Estimates for ideal, clean interfaces

compound, functional, remark, result
cubic SrMg(111)/NaCl-type ThGe(100) junction, ML-estimated r2SCAN+rVV10, -, ideal work of separation (W_sep) 1.4 J/m^2
monoclinic Pt₃Si(11-1)/β-Mo₂N(101) junction, ML-estimated r2SCAN+rVV10, -, ideal work of separation (W_sep) 4.92 J/m^2
orthorhombic Sb₂Se₃(100)/cubic ScAuSn(110) junction, ML-estimated r2SCAN+rVV10, -, ideal work of separation (W_sep) 1.12 J/m^2
orthorhombic Ir₂Si(100)/trigonal Sm₂O₂S(01-11) junction, ML-estimated r2SCAN+rVV10, this method failed a lab check: work of separation, ideal work of separation (W_sep) 1.93 J/m^2
cubic ScAl₃(110)/orthorhombic BaTiO₃(010) junction, ML-estimated r2SCAN+rVV10, this method failed a lab check: work of separation, ideal work of separation (W_sep) 1.9 J/m^2
interface between Zn(0001) and Ga₂O₃(11−20) (corundum structure), ML-estimated r2SCAN+rVV10, this method failed a lab check: a work of adhesion's change between two substrates, separation work 0.67 J/m^2
orthorhombic SrSn(111)/CsCl-type PrHg(110) junction, ML-estimated r2SCAN+rVV10, -, ideal work of separation (W_sep) 1.38 J/m^2
Pm-3m ZrRu(110) on P-31m Ta2N(0001), ML-estimated r2SCAN+rVV10, -, ideal work of separation (W_sep) 4.68 J/m^2
tetragonal ZnGeP₂(110)/orthorhombic perovskite NaMgF₃(001) junction, ML-estimated r2SCAN+rVV10, -, ideal work of separation (W_sep) 0.68 J/m^2
cubic ZnFe₂O₄(100)/rhombohedral KYS₂(10-14) junction, ML-estimated r2SCAN+rVV10, -, ideal work of separation (W_sep) 1.28 J/m^2
interface between Pd(001) and Sr-terminated SrZrO₃(010) (orthorhombic perovskite type), ML-estimated r2SCAN+rVV10, this method failed a lab check: a work of adhesion's change between two substrates, separation work 1.3 J/m^2
Na(110) on NiSi(210) (MnP structure), ML-estimated r2SCAN+rVV10, "this method has passed no lab check, and failed one on pairs that react", separation work 1.69 J/m^2
cubic LiZn(100)/L10 MnPt(001) junction, ML-estimated r2SCAN+rVV10, -, ideal work of separation (W_sep) 2.73 J/m^2
WC-type MoP(0001)/orthorhombic Cu₂GeTe₃(010) junction, ML-estimated r2SCAN+rVV10, -, ideal work of separation (W_sep) 2.69 J/m^2
trigonal SnSe₂(0001)/hexagonal GaN(0001)A junction, ML-estimated r2SCAN+rVV10, -, ideal work of separation (W_sep) 0.76 J/m^2
orthorhombic IrGe(011)/hexagonal LiPd(0001) junction, ML-estimated r2SCAN+rVV10, -, ideal work of separation (W_sep) 2.55 J/m^2